Estimates for ideal, clean interfaces

Calculations on I41/amd MoB(001) on R-3m RbTbS2(10-14) with surrogate r²SCAN+rVV10 (remark: this method failed a lab check: work of separation) yield a work of separation of 1 J/m².
With surrogate r²SCAN+rVV10, we obtain for the TmIn$_3$(110)/CuAlSe$_2$(110) interface (remark: this method failed a lab check: work of separation) a work of separation of 1.2 J/m².
Calculations on the ScB$_{12}$(111)/InSe(0001) (P$\bar{6}$m2) interface with surrogate r²SCAN+rVV10 (remark: this method failed a lab check: work of separation) yield a work of separation of 0.4 J/m².
Calculations on Nb(110) bonded to lithiophosphate-type Li$_3$PO$_4$(110) with surrogate r²SCAN+rVV10 (remark: this method failed a lab check: a work of adhesion's change between two substrates) yield a work of separation of 0.7 J/m².